Properties predicted by machine learning for known or invented materials (not first-principles results).

With ML-r²SCAN, we obtain for Sc6AgSe5 (C2/m) a Fermi-surface rms average of v_F of 3.3 ×10⁵ m/s.

With ML-r²SCAN, we obtain for Al14Ta (P42/mnm) a Fermi-surface rms average of v_F of 5.4 ×10⁵ m/s.

With ML-r²SCAN, we obtain for InPdSb (Aem2) a Fermi-surface rms average of v_F of 7.7 ×10⁵ m/s.

Calculations on ZnCu2Ca2 (P4/mbm) with ML-r²SCAN yield a Fermi-surface rms average of v_F of 6.3 ×10⁵ m/s.

With ML-r2SCAN+rVV10, we obtain for TbAgAs2 (Pnma) a Fermi-surface rms average of v_F of 5.9 ×10⁵ m/s.

Calculations on Ru4Cu2Fe3Al3 (P4/mmm) with ML-r²SCAN yield a Fermi-surface rms average of v_F of 3.8 ×10⁵ m/s.

With ML-r²SCAN, we obtain for Pd4NbY5 (P4/mmm) a Fermi-surface rms average of v_F of 4.7 ×10⁵ m/s.

With ML-r²SCAN, we obtain for EuFe2Ge2 (I4/mmm) a Fermi-surface rms average of v_F of 2.8 ×10⁵ m/s.

With ML-r²SCAN, we obtain for Ru2CoBa3 (P4/mmm) a Fermi-surface rms average of v_F of 3.3 ×10⁵ m/s.

Calculations on Ni3Lu2Ge5 (Ibam) with ML-r²SCAN yield a Fermi-surface rms average of v_F of 4.9 ×10⁵ m/s.

With ML-r²SCAN, we obtain for Al2Rh3Hf (P4/mmm) a Fermi-surface rms average of v_F of 6.5 ×10⁵ m/s.

Calculations on Zn2Ti3Hf (P4mm) with ML-r²SCAN yield a Fermi-surface rms average of v_F of 3.1 ×10⁵ m/s.

With ML-r²SCAN, we obtain for AlZnNiTi (F-43m) a Fermi-surface rms average of v_F of 4.8 ×10⁵ m/s.

With ML-r²SCAN, we obtain for Sr7Co2Au2 (Imm2) a Fermi-surface rms average of v_F of 2.3 ×10⁵ m/s.

With ML-r²SCAN, we obtain for U3Fe6Ge2 (I4/mmm) a Fermi-surface rms average of v_F of 2.0 ×10⁵ m/s.

Calculations on Au5Sb (C2) with ML-r²SCAN yield a Fermi-surface rms average of v_F of 9 ×10⁵ m/s.

Calculations on TbAl8Zn2MoPt2 (Immm) with ML-r²SCAN yield a Fermi-surface rms average of v_F of 6.3 ×10⁵ m/s.

With ML-r²SCAN, we obtain for In7Bi2Pt2 (Imm2) a Fermi-surface rms average of v_F of 7.4 ×10⁵ m/s.

Calculations on GaIn6AgSr2 (C2/m) with ML-r²SCAN yield a Fermi-surface rms average of v_F of 7.2 ×10⁵ m/s.

With ML-r²SCAN, we obtain for Au6Cu7 (R-3m) a Fermi-surface rms average of v_F of 9 ×10⁵ m/s.

Calculations on Ga3Ir4V (I4/mmm) with ML-r²SCAN yield a Fermi-surface rms average of v_F of 5.0 ×10⁵ m/s.

Calculations on CuSrGe2Se4 (Cmcm) with ML-r2SCAN+rVV10 yield a Fermi-surface rms average of v_F of 3.8 ×10⁵ m/s.

With ML-r²SCAN, we obtain for La2Pd12Sn7 (P-3) a Fermi-surface rms average of v_F of 3.8 ×10⁵ m/s.

Calculations on Mn5P3O (P63/mcm) with ML-r²SCAN yield a Fermi-surface rms average of v_F of 2.4 ×10⁵ m/s.

With ML-r²SCAN, we obtain for RuMo2CoP4 (P-3m1) a Fermi-surface rms average of v_F of 4.2 ×10⁵ m/s.

Calculations on Hf6ZnBiPt (P-3) with ML-r²SCAN yield a Fermi-surface rms average of v_F of 2.8 ×10⁵ m/s.

Calculations on Rh3LaSb (Cmcm) with ML-r²SCAN yield a Fermi-surface rms average of v_F of 3.2 ×10⁵ m/s.

With ML-r²SCAN, we obtain for alpha-Mn-type Re24Zr5 a Fermi-surface rms average of v_F of 1.5 ×10⁵ m/s.

Calculations on Pt2Ti (Fd-3m) with ML-r²SCAN yield a Fermi-surface rms average of v_F of 3.0 ×10⁵ m/s.

With ML-r²SCAN, we obtain for Mg8Pd2Os (C2/m) a Fermi-surface rms average of v_F of 5.8 ×10⁵ m/s.

Calculations on AuIr4La2Sb3 (P-4m2) with ML-r²SCAN yield a Fermi-surface rms average of v_F of 4.4 ×10⁵ m/s.

With ML-r²SCAN, we obtain for Al11TiHf (C2/m) a Fermi-surface rms average of v_F of 5.5 ×10⁵ m/s.